Predictions of a model fitted to DFT (not first-principles results)

[ML-r2SCAN] Ba3Ga4Ge2 [C2/m, monoclinic]: volume = 28 Å³ per atom
[ML-r2SCAN+rVV10] K4Ir2OCl10 [I4/mmm, tetragonal]: volume = 24 Å³ per atom
[ML-HSE06+D3] La3Lu5O12 [Ia-3d, cubic]: volume = 15 Å³ per atom
[ML-r2SCAN] ScCoO3 [R-3c]: volume = 9.6 Å³ per atom
[ML-r2SCAN] Ba3Si4 [Immm]: volume = 29 Å³ per atom
[ML-r2SCAN] Cu12PdIn3 [Pmmm, orthorhombic]: volume = 13 Å³ per atom
[ML-r2SCAN+rVV10] K2Ba2SbP [Cmm2, orthorhombic]: volume = 39 Å³ per atom
[ML-r2SCAN] Y4ScRu5 [P4/mmm]: volume = 19 Å³ per atom
[ML-r2SCAN] Mg4Ag15Sn [P4/mmm, tetragonal]: volume = 18 Å³ per atom
[ML-r2SCAN] Ba2In2O5 [I422, tetragonal]: volume = 17 Å³ per atom
[ML-r2SCAN] Sc2SrGa2 [Immm, orthorhombic]: volume = 25 Å³ per atom
[ML-r2SCAN] Zn5IrAl6 [Cmmm, orthorhombic]: volume = 15 Å³ per atom
[ML-r2SCAN+rVV10] S6H4Cl2MnP2 [P21/c, monoclinic]: volume = 20 Å³ per atom
[ML-r2SCAN] Na4ScSbO6 [I-4, tetragonal]: volume = 12 Å³ per atom
[ML-r2SCAN+rVV10] K8Ga2SnSb2Te5 [P2/c, monoclinic]: volume = 37 Å³ per atom
[ML-r2SCAN] YGaWO6 [P21/c, monoclinic]: volume = 12 Å³ per atom
[ML-r2SCAN+rVV10] Ba15Sr5Se6S2N8 [P3c1, trigonal]: volume = 28 Å³ per atom
[ML-r2SCAN+U] AgRu(SO4)2 [P-1, triclinic]: volume = 12 Å³ per atom
[ML-r2SCAN+U] CdMn4O5 [I-4]: volume = 14 Å³ per atom
[ML-r2SCAN+rVV10] Si2Rb6Co [P-3m1, trigonal]: volume = 42 Å³ per atom
[ML-r2SCAN] Co12SbPC3 [Fm-3m]: volume = 10.1 Å³ per atom
[ML-r2SCAN] AlTiTaP4 [R3]: volume = 17 Å³ per atom
[ML-r2SCAN+rVV10] FrMg4As2P [P4/mmm, tetragonal]: volume = 27 Å³ per atom
[ML-r2SCAN] RbLa2TaO6 [Iba2, orthorhombic]: volume = 16 Å³ per atom
[ML-r2SCAN] NiSn2O3 [P21/c]: volume = 15 Å³ per atom
[ML-r2SCAN] BaZr7NiO16 [P1, triclinic]: volume = 13 Å³ per atom
[ML-r2SCAN] In3NiSb6Rh2 [I-42m, tetragonal]: volume = 25 Å³ per atom
[ML-r2SCAN+rVV10] CdSb2O6 [P-31m, trigonal]: volume = 13 Å³ per atom
[ML-r2SCAN] CdIn5Si4 [P4/mmm]: volume = 23 Å³ per atom
[ML-r2SCAN] LaY2B3O3 [I41/amd, tetragonal]: volume = 13 Å³ per atom
[ML-r2SCAN] BiLuO2(O2) [Cm, monoclinic]: volume = 13 Å³ per atom
[ML-r2SCAN+rVV10] Sr4Y3Cr6As2P9 [P4mm, tetragonal]: volume = 21 Å³ per atom